Approximate values: calculated results with some random noise added.

Based on approximate DFT-r2SCAN, the metastable (0/-) charge transition level above the VBM for Ca on La's site next to N on O's site in rhombohedral LaAlO3 (R-3c) (remark: the host may rearrange around Ca_La–N_O(0)) is estimated at 0.92 eV.
With approximate DFT-HSE06, the metastable (2+/+) charge transition level above the VBM for a C dopant on a N site paired with an Al dopant on a Si site in sinoite (disilicon dinitride oxide) (remark: the host may rearrange around Al_Si–C_N(+2)) is 1.90 eV.
For Ge at a substitutional site paired with As at a substitutional site in diamond (carbon), approximate DFT-HSE06 gives the metastable (+/0) charge transition level above the VBM as about 5.3 eV.
In the case of Mg on Al's site next to interstitial H in wurtzite AlN (P63mc), the metastable (0/-) charge transition level above the VBM from approximate DFT-r2SCAN is 4.3 eV.
Approximate DFT-r2SCAN predicts the metastable (-/2-) charge transition level above the VBM for a Ga dopant on a Hf site in HZO (HfZrO4) (Pc, ordered alloy structure) to be 4.9 eV.
As for the O self-interstitial paired with H at an interstitial site in IGZO (InGaZnO4) (P2/m, ordered alloy structure), the metastable (+/0) charge transition level above the VBM with approximate DFT-HSE06 comes out at about 2.8 eV.
With approximate DFT-r2SCAN, the metastable (4+/3+) charge transition level above the VBM for a Zr dopant on a La site paired with a N dopant on an O site in hexagonal lanthana (P-3m1) is 0.6 eV.
Using approximate DFT-HSE06, we find that the metastable (+/0) charge transition level above the VBM for the O self-interstitial paired with a Sn dopant on a Ga site in beta-gallium(III) oxide (C2/m) (remark: Sn_Ga–O_i(+1) is lower with its parts further apart) is 2.4 eV.
The metastable (3+/2+) charge transition level above the VBM obtained with approximate DFT-HSE06 for a Si-site vacancy paired with a B dopant on a C site in 4H-silicon carbide (P63mc) (remark: B_C–v_Si can rearrange into a lower defect) is about 0.3 eV.
The short answer is that the approximate DFT-r2SCAN metastable (2+/+) charge transition level above the VBM for an In dopant on a Cd site paired with a Cl dopant on a Te site in zincblende cadmium telluride is 1.36 eV.
We report the approximate DFT-r2SCAN metastable (2-/3-) charge transition level above the VBM for F on O's site next to Mg on Hf's site in HfO2 (Pca21) as 5.0 eV.
The approximate DFT-HSE06 metastable (6+/5+) charge transition level above the VBM for C on O's site next to F on O's site in HfO2 (Pca21) (remark: the host may rearrange around C_O–F_O(+5); C_O–F_O(+5) may not be converged) is about 1.33 eV.
We report the approximate DFT-r2SCAN metastable (-/2-) charge transition level above the VBM for Al on Sc's site next to a vacancy of Sc in cubic Sc2O3 (Ia-3) as 1.06 eV.
